Neural-network predictions for materials that may not exist (not first-principles results).

| compound | symmetry | system | theory | remark | transition level above valence band (+1/0) [eV] |
|---|---|---|---|---|---|
| tetragonal Au2SrO4 | I41/a | Cl atom occupying an O lattice site | ML-HSE06 | further charges may be stable | 2.48 |
| tetragonal MgP2O4 | P42/mbc | F atom occupying an O lattice site | ML-r2SCAN with HSE06 band edges | further charges may be stable | 2.88 |